BaAg [Pnma], Ag and Ba on each other's sites, charge: 0 by ML-r²SCAN -> formation energy of a close antisite pair 2.56 eV
Ta₉C₅ [R3̄m, rhombohedral], Ta–C antisite pair, charge: 0 by ML-r²SCAN -> formation energy of a close antisite pair 9.16 eV
Am₂Mo₂O₇ [I4₁/a, tetragonal], Mo–Am antisite pair, charge: 0 by ML-r2SCAN+U -> formation energy of a close antisite pair 2.19 eV
BaRu2O6 [Pbam], Ba and Ru on each other's sites, charge: 0 by ML-r²SCAN -> formation energy of a close antisite pair 5.70 eV
NiSn₃ [Cmce, orthorhombic], Ni–Sn antisite pair, charge: 0 by ML-r²SCAN -> formation energy of a close antisite pair 2.09 eV
EuLaFeVO₆ [Pc, monoclinic], Fe–V antisite pair, charge: 0 by ML-r2SCAN+U -> formation energy of a close antisite pair 0.15 eV
Tl₃La₂YS₆ [C2/m, monoclinic], Y–La antisite pair, charge: 0 by ML-r²SCAN -> formation energy of a close antisite pair -0.03 eV
ScIn₅O₈ [R3̄m, rhombohedral], Sc–In antisite pair, charge: 0 by ML-r²SCAN -> formation energy of a close antisite pair -0.32 eV
PtB [Pnma], Pt and B on each other's sites, charge: 0 by ML-r²SCAN -> formation energy of a close antisite pair 2.81 eV
CuV₂O₆ [C2/m, monoclinic], V–Cu antisite pair, charge: 0 by ML-r²SCAN -> formation energy of a close antisite pair 2.38 eV
NiPd₃Al₄ [P2₁/m, monoclinic], Ni–Pd antisite pair, charge: 0 by ML-r²SCAN -> formation energy of a close antisite pair 0.04 eV
CuTa3S6 [P6322], Cu and Ta on each other's sites, charge: 0 by ML-r²SCAN -> formation energy of a close antisite pair 2.65 eV
V₅Si₃ [I4/mcm, tetragonal], Si–V antisite pair, charge: 0 by ML-r²SCAN -> formation energy of a close antisite pair 2.94 eV
In₃CoSb₄ [P4̄3m, cubic], Co–In antisite pair, charge: 0 by ML-r2SCAN+rVV10 -> formation energy of a close antisite pair 1.40 eV
Sr₃Si₂O₇ [I4/mmm, tetragonal], Sr–Si antisite pair, charge: 0 by ML-r²SCAN -> formation energy of a close antisite pair 6.81 eV
Y₅AuIn₄ [P4/mnc, tetragonal], Y–Au antisite pair, charge: 0 by ML-r²SCAN -> formation energy of a close antisite pair 1.77 eV